RbCaMgAgF6 (P-1) was studied in ML-hybrid DFT (HSE06), where its estimated band gap Eg equals 5.0 eV. Ga20La12O47S (No. 1) was studied in ML-DD-RSH-CAM with r²SCAN's spin-orbit coupling, where its estimated band gap Eg equals 5.1 eV. Nb2Ba2Te2Se9 (No. 164) was studied in ML-hybrid DFT (HSE06), where its estimated band gap Eg equals 0.6 eV. Within ML-DD-r²SCANH with spin-orbit coupling, K2ReH9 (Pbcn) is found to have an estimated band gap Eg of 8.2 eV. Bi2Sn6AgMnO20 (No. 47) was studied in ML-hybrid DFT (HSE06), where its estimated band gap Eg equals 0.6 eV. Within ML-HSEsol, Al2GeTe (No. 122) is found to have an estimated band gap Eg of 1.6 eV. Mo4U2K6O21 (No. 2) was studied in ML-hybrid DFT (HSE06), where its estimated band gap Eg equals 4.2 eV. C7H5BrN2 (No. 14) was studied in ML-DD-RSH-CAM with spin-orbit coupling, where its estimated band gap Eg equals 5.0 eV. Ba8Mo3TeO19F (Pm) was studied in ML-hybrid DFT (HSE06), where its estimated band gap Eg equals 1.7 eV. Within ML-hybrid DFT (HSE06), C9H8MgN2O6 (No. 9) is found to have an estimated band gap Eg of 4.3 eV. Ta3B3N (No. 63) was studied in ML-hybrid DFT (HSE06), where its estimated band gap Eg equals 0.0 eV. Within ML-HSEsol, LiSnHF6 (No. 2) is found to have an estimated band gap Eg of 7.8 eV. Within ML-hybrid DFT (HSE06), Ti3CuSe6 (No. 83) is found to have an estimated band gap Eg of 0.0 eV. C8H16MnN2O5 (No. 59) was studied in ML-hybrid DFT (HSE06), where its estimated band gap Eg equals 4.7 eV. Within ML-GW (G0W0 from r²SCAN), Tl12TeS4O (No. 12) is found to have an estimated band gap Eg of 1.0 eV. Within ML-hybrid DFT (HSE06), Cs4AgCI4 (P63mc) is found to have an estimated band gap Eg of 3.3 eV.